Estimated by a model fitted to DFT

| crystal | method | work of separation [J m-2] |
|---|---|---|
| KTbS₂(101̄4) [R3̄m]/Ge(110) [Fd3̄m] interface | estimated r²SCAN+rVV10 | 0.64 |
| Ag₃Sn(021) [Pmmn]/MoP(101̄1) [P6̄m2] interface | estimated r²SCAN+rVV10 | 2.3 |